# A fitted model's guesses for materials that may not exist

Nb8Tl6Au2O27 (P-1, No. 2) | ML-r2SCAN and HSE06 | static dielectric constant ε0: 53.9
ScCo on top of 6H-SiC (000-1) | ML-r2SCAN with HSE06 band edges (remark: this method failed a lab check) | ΦBn: 1.37 eV
La3Zr3Se2O2 (I-4m2) | ML-r²SCAN | estimated Eg: 0.00 eV
SiGe (110) (F-43m)/Ba2PdF6 (100) (Cmce) junction, fit 2 | ML-r2SCAN+rVV10 (remark: this method failed a lab check) | work of separation: 1.29 J/m^2